{"compound": "RuMo2Te4", "space_group": "P-1, no. 2", "system": "neutral point defect V_{Mo}, molybdenum-rich environment", "method": "ML-r2SCAN+rVV10", "formation energy [eV]": 2.72}
{"compound": "RuAl2", "space_group": "P6222", "system": "neutral Ru vacancy, Ru-rich", "method": "ML-r2SCAN", "formation energy [eV]": 3.12}
{"compound": "Na5CuO2Te", "space_group": "P4/mmm, no. 123", "system": "neutral point defect V_{O}, oxygen-rich environment", "method": "ML-r2SCAN", "formation energy [eV]": 4.76}
{"compound": "Cu4Au5", "space_group": "I4/mmm, no. 139", "system": "neutral point defect V_{Cu}, copper-rich environment", "method": "ML-r2SCAN", "formation energy [eV]": 0.48}
{"compound": "C3SnO8", "space_group": "Immm, no. 71", "system": "neutral point defect V_{Sn}, tin-rich environment", "method": "ML-r2SCAN", "formation energy [eV]": 10.80}
{"compound": "Ag2CuP2O7", "space_group": "C2/c, no. 15", "system": "neutral point defect V_{Ag}, silver-rich environment", "method": "ML-r2SCAN", "formation energy [eV]": 1.03}
{"compound": "NaEu2S3", "space_group": "Immm", "system": "neutral S vacancy, S-rich", "method": "ML-r2SCAN", "formation energy [eV]": 2.79}
{"compound": "Sc2HfMgN4", "space_group": "P-6m2, no. 187", "system": "neutral point defect V_{N}, nitrogen-rich environment", "method": "ML-r2SCAN", "formation energy [eV]": 3.35}
{"compound": "Zr6Ru7Ga16", "space_group": "Fm-3m", "system": "neutral Ru vacancy, Ru-rich", "method": "ML-r2SCAN", "formation energy [eV]": 0.77}
{"compound": "Hf2CrCo3", "space_group": "R-3m, no. 166", "system": "neutral point defect V_{Co}, cobalt-rich environment", "method": "ML-r2SCAN", "formation energy [eV]": 2.19}
{"compound": "Sr3CaSc2Cu2O9", "space_group": "P21/m, no. 11", "system": "neutral point defect V_{O}, oxygen-rich environment", "method": "ML-r2SCAN", "formation energy [eV]": 2.34}
{"compound": "K2Pt2Zn", "space_group": "C2/c, no. 15", "system": "neutral point defect V_{Zn}, zinc-rich environment", "method": "ML-r2SCAN+rVV10", "formation energy [eV]": 1.63}